# Approximate values from a learned model for real and hypothetical materials (not first-principles results)

Task: estimate the ML-r2SCAN with HSE06 band edges result for ZrCr₂ deposited on germanium(110) (remark: this method failed a lab check).
Answer: n-type SBH 0.51 eV

Q: What does ML-r2SCAN+rVV10 with HSE06 band edges give for palladium(111)/molybdenum trioxide (100) (molybdite structure)?
A: The n-type SBH is 0.40 eV.

Task: estimate the ML-HSE06 result for As incorporated on the S sublattice in Y₂SeS₂ (space group P2₁/c) (remark: further charges may be stable).
Answer: (1-/0) thermodynamic transition level above the valence band edge 0.91 eV

Q: What does ML-r2SCAN+rVV10 give for amorphous Hf₁₃.₁Si₉.₃P₇.₇Zr₁.₉O₆₇.₉ (remark: a learned potential made the glass)?
A: The elastic modulus (E) is 81 GPa.

Q: What does ML-r2SCAN+D3 give for amorphous silicon-arsenic-antimony-selenium (24 at.% Si, 14 at.% As, 18 at.% Sb and 44 at.% Se) (remark: a learned potential made the glass)?
A: The estimated bandgap energy with band tails omitted is 1.60 eV.

Q: What does ML-RPBE give for La₃IrAl₂(001) surface (space group Immm)?
A: The E_ads(S) from RPBE is -2.88 eV.

Q: What does ML-r2SCAN+rVV10 give for zirconium nitride (100) on Ag₃Sn(100) (remark: this method failed a lab check)?
A: The work of separation (WoS) is 1.56 J/m^2.

Q: What does ML-r2SCAN+rVV10 give for SnPrCuSe₃(001) surface (space group Pnma)?
A: The surface energy is 0.43 J/m^2.

Q: What does ML-r2SCAN with HSE06 band edges give for I incorporated on the O sublattice in scandium oxide (Sc₂O₃) (space group Ia3̄) (in the growth regime where the defect forms most readily) (remark: further charges may be stable)?
A: The formation energy (EF = Eg/2) is 2.27 eV.

Q: What does ML-r2SCAN+D4 give for Mg₄Zn₃O₇(201) surface (space group C2/m)?
A: The VBM depth below vacuum is 5.17 eV.

Task: estimate the ML-r2SCAN+U+rVV10 result for Cs₂HgMnCl₆ (space group Cmc2₁).
Answer: average electron effective mass 0.54 m0

Q: What does ML-r2SCAN+rVV10 give for NbRhGe (space group Pnma)?
A: The bulk modulus K is 227 GPa.